Task: estimate the ML-r²SCAN with HSE06's shift result for amorphous Sb28In7Se65 (remark: a learned potential made the glass; this method failed a lab check).
Answer: predicted Tauc optical gap 1.3 eV

Task: estimate the ML-r²SCAN with HSE06's shift result for a-SiO2-La2O3-CaO (molar ratio 70.1:14.9:14.9) (remark: a learned potential made the glass; this method failed a lab check).
Answer: predicted Tauc optical gap 6.5 eV

Task: estimate the ML-r²SCAN with HSE06's shift result for a-PbO-Ga2O3 (molar ratio 81:19) (remark: a learned potential made the glass; this method failed a lab check).
Answer: predicted Tauc optical gap 2.8 eV

Q: What does ML-r²SCAN with HSE06's shift give for amorphous Si81Al14B5 oxide (remark: a learned potential made the glass; this method failed a lab check)?
A: The predicted Tauc optical gap is 7.3 eV.

Task: estimate the ML-r²SCAN with HSE06's shift result for a-Ge53Te26As14S7 (remark: a learned potential made the glass; this method failed a lab check).
Answer: predicted Tauc optical gap 0.4 eV

Task: estimate the ML-r²SCAN with HSE06's shift result for a-SiO2-GeO2-SrO (molar ratio 48:42:10) (remark: a learned potential made the glass; this method failed a lab check).
Answer: predicted Tauc optical gap 5.4 eV

Q: What does ML-r²SCAN with HSE06's shift give for a-Sb38Se37Te14Nb11 (remark: a learned potential made the glass; this method failed a lab check)?
A: The predicted Tauc optical gap is 1.0 eV.

Q: What does ML-r²SCAN with HSE06's shift give for a-Al2O3-HfO2-BaO-Ga2O3 (molar ratio 68.4:13.7:15.4:2.6) (remark: a learned potential made the glass; this method failed a lab check)?
A: The predicted Tauc optical gap is 5.7 eV.

Task: estimate the ML-r²SCAN with HSE06's shift result for amorphous Ta83Si12Ge5 oxide (remark: a learned potential made the glass; this method failed a lab check).
Answer: predicted Tauc optical gap 4.8 eV

Task: estimate the ML-r²SCAN with HSE06's shift result for amorphous Y52Hf43W5 oxide (remark: a learned potential made the glass; this method failed a lab check).
Answer: predicted Tauc optical gap 4.6 eV

Q: What does ML-r²SCAN with HSE06's shift give for a-Ge51Te26S12Sn11 (remark: a learned potential made the glass; this method failed a lab check)?
A: The predicted Tauc optical gap is 0.4 eV.

Task: estimate the ML-r²SCAN with HSE06's shift result for a-Nb2O5-WO3 (molar ratio 42.9:57.1) (remark: a learned potential made the glass; this method failed a lab check).
Answer: predicted Tauc optical gap 4.0 eV

Q: What does ML-r²SCAN with HSE06's shift give for amorphous In62Ni20Sn18 oxide (remark: a learned potential made the glass; this method failed a lab check)?
A: The predicted Tauc optical gap is 2.1 eV.

Q: What does ML-r²SCAN with HSE06's shift give for a-Se82S18 (remark: a learned potential made the glass; this method failed a lab check)?
A: The predicted Tauc optical gap is 1.6 eV.

Q: What does ML-r²SCAN with HSE06's shift give for amorphous Si60Al21B19 oxynitride with 13% N (remark: a learned potential made the glass; this method failed a lab check)?
A: The predicted Tauc optical gap is 6.2 eV.

Task: estimate the ML-r²SCAN with HSE06's shift result for a-HfO2-Lu2O3 (molar ratio 76.5:23.5) (remark: a learned potential made the glass; this method failed a lab check).
Answer: predicted Tauc optical gap 5.5 eV

Q: What does ML-r²SCAN with HSE06's shift give for a-PbO-MgO-Al2O3 (molar ratio 66.3:26.7:7) (remark: a learned potential made the glass; this method failed a lab check)?
A: The predicted Tauc optical gap is 2.8 eV.

Task: estimate the ML-r²SCAN with HSE06's shift result for a-HfO2-La2O3-Ta2O5 (molar ratio 70.1:17.5:12.3) (remark: a learned potential made the glass; this method failed a lab check).
Answer: predicted Tauc optical gap 5.2 eV

Q: What does ML-r²SCAN with HSE06's shift give for a-Lu2O3-HfO2-SiO2 (molar ratio 28.2:52.6:19.2) (remark: a learned potential made the glass; this method failed a lab check)?
A: The predicted Tauc optical gap is 5.6 eV.

Q: What does ML-r²SCAN with HSE06's shift give for a-SiO2-P2O5-Al2O3 (molar ratio 78.8:15.8:5.5) (remark: a learned potential made the glass; this method failed a lab check)?
A: The predicted Tauc optical gap is 7.6 eV.

Q: What does ML-r²SCAN with HSE06's shift give for a-Se34Pb25P24Te17 (remark: a learned potential made the glass; this method failed a lab check)?
A: The predicted Tauc optical gap is 1.1 eV.

Q: What does ML-r²SCAN with HSE06's shift give for a-Se49Ge27As24 (remark: a learned potential made the glass; this method failed a lab check)?
A: The predicted Tauc optical gap is 1.3 eV.

Task: estimate the ML-r²SCAN with HSE06's shift result for a-TiO2-SiO2-Nb2O5 (molar ratio 69.8:26:4.2) (remark: a learned potential made the glass; this method failed a lab check).
Answer: predicted Tauc optical gap 4.2 eV

Q: What does ML-r²SCAN with HSE06's shift give for a-Ta58Ti22Se20 (remark: a learned potential made the glass; this method failed a lab check)?
A: The predicted Tauc optical gap is 2.8 eV.